To the reader: each result here is what a machine-learned model estimates the named functional would give, not a calculation or measurement. Some random noise has been added.

Using ML-r2SCAN meta-GGA, we find that the segregation energy for Te on a host lattice site located at the Si (111)/WP2 (relaxed from COD 1537273) boundary (remark: an idealized interface) is -1.5 eV.
Modelling a single N interstitial held at a single Ga2V defect in diamond cubic Si (Fd-3m) (remark: all defects neutral) with ML-HSE06 hybrid DFT, one finds that the interstitial trapping energy is 4.6 eV.
In ML-r2SCAN meta-GGA, the relaxed adhesion energy (work per area to split the interface, minimized over which surface keeps the impurity) associated with the RuAl (110)/NaCl (110) stack with 11.0 atoms/nm² of F between the layers (remark: not checked against measurements) is 0.3 J m-2.
Q: What is the ML-HSE06 hybrid DFT pair binding energy (neutral defects, > 0 is attractive) for the (Ti_In–Ti_Ga) defect complex in monoclinic IGZO (InGaZnO4) (P2/m, #10, ordered alloy phase)? A: about 0.3 eV.
